Estimates from a network trained on simulations for real and hypothetical materials (not calculations)

Calculations on a film of PtSb(101̄1) on Li₃NbO₄(100) with ML-r2SCAN+rVV10 (remark: this method failed a lab check) yield an ideal work of separation of 0.7 J/m2.